Machine-learning estimates, not calculations

crystal  theory  remark  work of separation [J/m²]
Pm-3m ZrRu (100)/Pm-3m YPd₃ (100) interface  surrogate r2SCAN+rVV10  -  4.44
I4/mmm TiAl3(101) on Pnma CuSbS2(100)  surrogate r2SCAN+rVV10  this method failed a lab check: work of separation  2
Pbcn V₂C (110)/Fm-3m RbI (100) interface  surrogate r2SCAN+rVV10  this method failed a lab check: work of separation  0.6
Pm-3m LiTl (110)/P6₂22 NbGe₂ (10-10) interface  surrogate r2SCAN+rVV10  -  1.72
Fm-3m Li₂Te (110)/R-3m SrCN₂ (01-12) interface  surrogate r2SCAN+rVV10  -  0.44
Pa-3 CoS₂ (100)/Pnma CaZrO₃ (100) interface  surrogate r2SCAN+rVV10  this method failed a lab check: work of separation  0.77
F-43m CdSe (100)/Pm-3m RbMnF₃ (100) interface  surrogate r2SCAN+rVV10  -  0.72
Fd-3m ZnCr₂O₄ (110)/Fm-3m KH (100) interface  surrogate r2SCAN+rVV10  -  1.09
P63/mcm Sc5Si3(0001) on Immm Sr2PdO3(001)  surrogate r2SCAN+rVV10  this method failed a lab check: work of separation  1.89
P-62m Pt2Ge(10-10) on I4/mmm WSi2(101)  surrogate r2SCAN+rVV10  -  3.4
Fm-3m Pd (100)/P4₂/nmc HfO₂ (001) interface  surrogate r2SCAN+rVV10  this method failed a lab check: work of separation  1.3
Fm-3m Pt (100)/C2/m Sr₂Ru₃O₁₀ (10-1) interface  surrogate r2SCAN+rVV10  -  2.28
P4/nmm BiOCl (001)/P-43m Cu₃TaSe₄ (100) interface  surrogate r2SCAN+rVV10  -  0.51
Pca2₁ HfO₂ (100)/Fm-3m SnTe (100) interface  surrogate r2SCAN+rVV10  -  0.44
I4/mcm Pt₃Ge (211)/P6₂22 NbGe₂ (10-11) interface  surrogate r2SCAN+rVV10  -  3.22
Fm-3m HfN (100)/Cmcm ZrSi₂ (010) interface  surrogate r2SCAN+rVV10  -  2.66
F-43m InAs (111)A/P-3m1 CaMg₂Bi₂ (0001) interface  surrogate r2SCAN+rVV10  -  0.75
Pm-3m Pd3Sn(100) on I4/mmm WSi2(001)  surrogate r2SCAN+rVV10  -  4.24
Fm-3m RbCl(100) on P4/nmm LaOF(001)  surrogate r2SCAN+rVV10  -  0.37
P4/mmm TaRu(110) on Fd-3m LaMg2(100)  surrogate r2SCAN+rVV10  -  2.74
Pna21 MgSiN2(100) on R-3m RbDyS2(10-11)  surrogate r2SCAN+rVV10  -  0.87
P6₃/mmc Nb₂AlC (0001)/Pnma IrSi (101) interface  surrogate r2SCAN+rVV10  -  4.76
Fm-3m Ir₂P (110)/Pm-3m AuZn (110) interface  surrogate r2SCAN+rVV10  -  2.89
Pnma PtGe (101)/R-3m LiPb (11-20) interface  surrogate r2SCAN+rVV10  -  1.67